monolayer BiOI on Pt3Sn(111) was studied in ML-r²SCAN+rVV10, where its unrelaxed work of separation equals 0.38 J/m².
Within ML-DFT (r2SCAN), a V3Cu(2 2 1) slab (#221) is found to have a work function of 4.03 eV.
Within ML-r²SCAN+rVV10, non-crystalline Si0.83Al0.17OxNy (N/(N+O) = 0.18) (remark: a learned potential made the glass) is found to have a Young's modulus of 102 GPa.
Paired N-on-Ti and Ti-on-N antisites in Ti2NC (#166) (charge: 0) was studied in ML-DFT (r2SCAN), where its energy to exchange two nearby atoms equals 13.73 eV.
Within ML-r²SCAN+rVV10, As4TeSe5 (Cm) is found to have a mean electron mass of 0.243 electron masses.
Paired Ba-on-Pb and Pb-on-Ba antisites in BaPbCr2O5 (#4) (charge: 0) was studied in ML-r²SCAN+U, where its energy to exchange two nearby atoms equals 0.39 eV.
Within ML-DFT (r2SCAN), MgCdSeS (#33) (temperature: 300) is found to have a mean lattice thermal conductivity with one isotope of each element at 300 K by the Boltzmann equation in r2SCAN of 5.8 W/(m K).
Within ML-r²SCAN+rVV10, C34H30N4Se2 (#4) is found to have an energy of formation of 0.04 eV per atom.